Estimated by a model fitted to DFT

## Ir(111)/LaB$_{6}$(111)
surrogate r2SCAN+rVV10 results
ideal work of separation (W$_{sep}$): 3.18 J/m²

## Pd$_{3}$P$_{2}$S$_{8}$(0001)/ferroelectric orthorhombic ZrO$_{2}$(100)
surrogate r2SCAN+rVV10 results
ideal work of separation (W$_{sep}$): 0.2 J/m²

## NbRu(110)/InBi(001)
surrogate r2SCAN+rVV10 results
ideal work of separation (W$_{sep}$): 2.14 J/m²

## TaNi$_{3}$(010)/hexagonal MoTe$_{2}$(0001)
surrogate r2SCAN+rVV10 results
remark: this method failed a lab check: work of separation
ideal work of separation (W$_{sep}$): 1.81 J/m²

## InTe(111)/Ho$_{2}$O$_{2}$Se(01$\bar{1}$1)
surrogate r2SCAN+rVV10 results
remark: this method failed a lab check: work of separation
ideal work of separation (W$_{sep}$): 0.59 J/m²

## interface between RuAl(110) and TaC(001)
surrogate r2SCAN+rVV10 results
remark: this method has passed no lab check, and failed one on pairs that react
separation work: 3.1 J/m²

## PrCd(110)/Bi(0001)
surrogate r2SCAN+rVV10 results
ideal work of separation (W$_{sep}$): 1.17 J/m²

## Ce(001) on S-ended Ti2SC(0001) (211 MAX structure)
surrogate r2SCAN+rVV10 results
remark: this method has passed no lab check, and failed one on pairs that react
separation work: 3.21 J/m²

## Pm-3m ZrRu(110) on C2/m Sc2Si2O7(110)
surrogate r2SCAN+rVV10 results
remark: this method failed a lab check: work of separation
ideal work of separation (W$_{sep}$): 1.43 J/m²

## SrGa$_{4}$(101)/Sr$_{2}$Ge(010)
surrogate r2SCAN+rVV10 results
remark: this method failed a lab check: work of separation
ideal work of separation (W$_{sep}$): 1.74 J/m²

## Ni$_{3}$Si(110)/tetragonal MoO$_{2}$(101)
surrogate r2SCAN+rVV10 results
ideal work of separation (W$_{sep}$): 2.75 J/m²

## Ge$_{4}$As$_{2}$Te$_{7}$(0001)/BeS(110)
surrogate r2SCAN+rVV10 results
ideal work of separation (W$_{sep}$): 0.26 J/m²